Learned estimates of DFT results for possibly hypothetical materials (not simulated directly).

formula, functional, result
Pm-3m BaSnO3(100) on P3221 SiO2(01-11), ML-r2SCAN+rVV10 with HSE06 band edges, valence band step from SiO2 to BaSnO3 1.49 eV
"Pnma BaBr2(100) on R-3c GaF3(01-12), fit 2", ML-r2SCAN+rVV10 with HSE06 band edges, valence band step from GaF3 to BaBr2 4.15 eV